compound & symmetry & functional & electrical resistivity at 300 K [micro-ohm cm] \\
\hline
CaY6Sc3 & P-3m1 & ML-PBEsol + SOC & 140 \\
Ta3Ir & Pm-3n & ML-PBEsol + SOC & 26.2 \\
Y3Fe15B13H3 & C2/c & ML-DFT-r2SCAN & 88 \\
Sr2Pt6C & Fm-3m & ML-DFT-r2SCAN & 27.6 \\
NaSrMgAu2 & P42/mnm & ML-DFT-r2SCAN & 20.0 \\
Ti3Nb7Pd2 & Pm & ML-PBEsol + SOC & 74 \\
C3Ni & Pm-3m & ML-DFT-PBEsol & 12.3 \\
TaGe3 & I4/mmm & ML-DFT-r2SCAN & 25.7 \\